According to ML-r2SCAN+U shifted to the HSE06 gap, Mn4Cu3Si2Pb3O18 (space group Imma) has a n(0) of 2.4.

At the ML-r2SCAN shifted to the HSE06 gap level, SrWMnO6 (space group P-31c, trigonal) shows an ordinary refractive index at 589 nm of 2.3.

At the ML-DFT (r2SCAN) level, AgAuGeSe3 (space group P4/n, tetragonal) (at 300 K) shows a heat-capacity-weighted mean anharmonic linewidth relative to frequency (%) of 5.4.

According to ML-r2SCAN+rVV10, amorphous Zr45Zn41Co14 oxide (remark: a learned potential made the glass) has an average distance between bonded atoms of 2.07 Å.

At the ML-r2SCAN+U+rVV10 and HSE06 level, C6H12MnO14P2 (space group P-1, triclinic) shows a total infrared intensity of 32731 km/mol.

At the ML-DFT (r2SCAN) level, AgPO3 (silver(I) metaphosphate) (space group Cmcm, orthorhombic) shows a tensile modulus of 50 GPa.

At the ML-HSE06 + spin-orbit coupling level, the junction between In0.8125Ga0.1875As0.875Sb0.125 and Al0.4375Ga0.5625As0.3125Sb0.6875 on a (110) Hg0.25Mg0.75Se substrate shows a predicted bandgap of In0.8125Ga0.1875As0.875Sb0.125 of 0.21 eV.

According to ML-r2SCAN+rVV10, Tl2SiSe2S (space group C2/m, monoclinic) has a predicted minimum direct band gap with spin-orbit coupling of 1.8 eV.